{"compound": "Zr₂V₄Si₃C₃", "space_group": "#15", "method": "ML-DFT-r2SCAN", "root mean square (RMS) electron velocity on the Fermi surface [×10⁵ m/s]": 2.4}
{"compound": "Ti₂VNi", "space_group": "#123", "method": "ML-DFT-r2SCAN", "C13 [GPa]": 112}
{"compound": "CsCaBr₃ (cesium calcium tribromide)", "space_group": "#221", "method": "ML-r²SCAN+rVV10", "volume per atom [Å³ per atom]": 36}
{"compound": "Ho₂In₄Ge₅H₁₈C₅O₁₆", "space_group": "#2", "method": "ML-DFT-r2SCAN", "F_vib(200 K) [meV per atom]": 145}
{"compound": "Ba₄BiAsBr₂", "space_group": "#10", "method": "ML-r²SCAN shifted to the HSE06 gap with spin–orbit coupling", "α_direct at λ = 589 nm [per μm]": 13}
{"compound": "HgPuV₂O₈", "space_group": "#12", "method": "ML-r²SCAN+U", "width of the largest phonon bandgap [1/cm]": 172}
{"compound": "Sc₂Co₃Cu", "space_group": "#166", "method": "ML-DFT-r2SCAN", "width of the photon-energy range with hyperbolic dispersion [eV]": 0.00}
{"compound": "In₂PtF₆", "space_group": "#164", "method": "ML-HSE06+D3", "magnetic moment [μ_B/atom]": 0.00}
{"compound": "CaLaCrMoO₆", "space_group": "#7", "method": "ML-r²SCAN+U and HSE06", "largest thickness-shear coupling k² [%]": 0}
{"compound": "Mn₂Fe₃P₆TeO₂₄", "space_group": "#1", "method": "ML-r²SCAN+U", "C33 [GPa]": 190}
{"compound": "Mn2Os4S9O3", "space_group": "P-1", "method": "ML-r²SCAN+U+rVV10", "μ_0M_s [T]": 0.01}
{"compound": "Na₃FeCrP₃O₁₂", "space_group": "#206", "method": "ML-DFT-r2SCAN", "magnetic moment [μ_B/atom]": 0.00}